{"compound": "Ca2HfTaO6", "space_group": "P21/c", "method": "ML-r2SCAN+U", "hole mass [m_0]": 2.18}
{"compound": "C12H20N2I6", "space_group": "No. 2", "method": "ML-r2SCAN+rVV10", "hole mass [m_0]": 2.84}